Estimates, from a fitted model

Table. ML-estimated total thermal conductivity [W/(cm K)].
TiGaCu2: 0.307
Er2Yb2Lu2Ge6O21: 0.0358
HoNiAl: 0.160
LiPSe2: 0.0205
Ba3La7AgSe14: 0.0079
HfNiSb: 0.110
RbMgBi: 0.0257
AgRb2Br3: 0.0053
Ca4FeB3O10: 0.0335
LaBeSb: 0.0366
TiO1.98Se0.02: 0.066
Sc3Te6Sn2: 0.0106
Ca2.95Fe0.05Al2Si3O12H0.28: 0.060
MnBiS: 0.0270
Sr2BeSi2O7: 0.0268
CsLuSe2: 0.0171